Calculated results with some random noise added

Crystal; Symmetry; System; Functional; Remark; Result
polar orthorhombic HfO2; -; C on O's site next to Sr on Hf's site; approximate HSE06; -; charge transition level (+1/0) below the conduction band minimum 2.76 eV
wurtzite AlN; P63mc; Ti atom occupying an Al site paired with Zn on the Al site; approximate HSE06; at or just beyond a band edge in HSE06; transition level below conduction band (-1/-2) -0.33 eV
hexagonal GaN; -; Ca_Ga substitution paired with Si in place of one Ga atom; approximate HSE06; -; depth of the +1/0 level below the CBM 3.03 eV
beta-Si3N4; -; V_N-V_Si pair; approximate HSE06; -; +2/+1 thermodynamic level below the CBM 4.74 eV